Estimates from a network trained on simulations for materials that may not exist (not calculations)

We ran ML-r²SCAN+rVV10 on InBi3Sb4Se12 (space group No. 15) and found that its static εr is 65.0.
When the (20-1) Zr2Bi2H surface (space group No. 12) is calculated with ML-r2SCAN meta-GGA, the surface energy is 0.54 J/m2.